triclinic Dy3H6N8 (space group No. 2)
functional: ML-r²SCAN
remark: 4f levels left out
bandgap (r2SCAN, SOC not included): 1.49 eV

monoclinic Ba2CaTaO6 (space group No. 12)
functional: ML-r²SCAN
D(E_F): 0.582 per eV per atom

orthorhombic Ca2GaSbSe5 (space group No. 36)
functional: ML-r²SCAN+rVV10
vibrational Helmholtz free energy at 298 K: -40 meV/atom

Cs3NaU2S6 (space group C2/m)
functional: ML-HSE06
estimated minimum direct band gap: 2.34 eV